Within ML-DFT (r2SCAN), MgAg₅Au₅ (No. 62) is found to have a speed of sound (transverse waves) of 1.45 km s⁻¹.

MgInAlSiO6 (P21) was studied in ML-DFT (r2SCAN), where its speed of sound (transverse waves) equals 4.57 km s⁻¹.

Within ML-DFT (r2SCAN), Zn₄Co₃Ni₂₁Pd₄ (No. 166) is found to have a speed of sound (transverse waves) of 2.99 km s⁻¹.

SiSnOs2Pd2Pt2 (P-3m1) was studied in ML-DFT (r2SCAN), where its speed of sound (transverse waves) equals 2.05 km s⁻¹.